Properties predicted by machine learning for materials that may not exist (not calculations)

Calculations on aluminum incorporated on the magnesium sublattice (Al_Mg) in α-MgSO4 with ML-DFT-HSE06 (remark: further charges may be stable) yield an ε(+1/0) − Ev of 5.29 eV.

Calculations on O vacancy in Ga2O3 (space group Pna21) with ML-DD-RSH-CAM (remark: further charges may be stable) yield an ε(+1/0) − Ev of 4.69 eV.

With ML-r2SCAN with HSE06 band edges, we obtain for a germanium monovacancy (V_Ge) in orthorhombic Ge3 O8 Ti1 (space group #71) (remark: further charges may be stable) an ε(+1/0) − Ev of 0.91 eV.

Calculations on tin incorporated on the indium sublattice (Sn_In) in tetragonal B1 Cu2 In1 Se4 (space group #82) with ML-DD-RSH-CAM (remark: further charges may be stable) yield an ε(+1/0) − Ev of 1.56 eV.